{"formula": "two-layer TiOCl₂ slab", "xc": "ML-r²SCAN+rVV10", "remark": "this method failed a lab check", "work of adhesion (W_ad) [J/m²]": 0.20}
{"formula": "bilayer Lu", "xc": "ML-r²SCAN+rVV10", "remark": "this method failed a lab check", "work of adhesion (W_ad) [J/m²]": 0.37}
{"formula": "two-layer NbHfS₄ slab", "xc": "ML-r²SCAN+rVV10", "remark": "this method failed a lab check", "work of adhesion (W_ad) [J/m²]": 0.32}
{"formula": "two-layer CrFeCl₅ slab", "xc": "ML-r²SCAN+rVV10", "remark": "this method failed a lab check", "work of adhesion (W_ad) [J/m²]": 0.20}
{"formula": "two-layer LuCuP₂Se₆ slab", "xc": "ML-r²SCAN+rVV10", "remark": "this method failed a lab check", "work of adhesion (W_ad) [J/m²]": 0.26}
{"formula": "bilayer Sb2Se3", "xc": "ML-r²SCAN+rVV10", "remark": "this method failed a lab check", "work of adhesion (W_ad) [J/m²]": 0.30}
{"formula": "two-layer La₂PI₂ slab", "xc": "ML-r²SCAN+rVV10", "remark": "this method failed a lab check", "work of adhesion (W_ad) [J/m²]": 0.21}
{"formula": "two-layer SrZrBr₆ slab", "xc": "ML-r²SCAN+rVV10", "remark": "this method failed a lab check", "work of adhesion (W_ad) [J/m²]": 0.22}